compound, symmetry, theory, heat of formation [eV atom⁻¹]
Sc2AlSb2As, "Cmcm, No. 63", ML-r2SCAN+rVV10, -0.84
Ho2Ti6Mo2Au9C4, "R-3m, No. 166", ML-DFT-r2SCAN, -0.61
Sr2MgRh4Al3, "P-4m2, No. 115", ML-DFT-r2SCAN, -0.70
Mn3Si2Sn2Au2, "C2/m, No. 12", ML-DFT-r2SCAN, -0.09
HfSn2SiO8, I-42m, ML-DFT-r2SCAN, -2.56
VWAg4, "P4/mmm, No. 123", ML-DFT-r2SCAN, 0.15
Ag16Zn7SnGe8Se24Te8, Cm, ML-HSEsol, -0.35
MgGa2O4 (magnesium gallate), "P2_1/c, No. 14", ML-r2SCAN+rVV10, -2.36
InGa2AlO6, "P2_1/m, No. 11", ML-DFT-r2SCAN, -2.32
Cu3Pd(P2O7)2, "P1, No. 1", ML-r2SCAN+rVV10, -1.77
SrCoSi, "P4/nmm, No. 129", ML-DFT-r2SCAN, -0.42
LaTiTaO6, "Pna2_1, No. 33", ML-DFT-r2SCAN, -3.48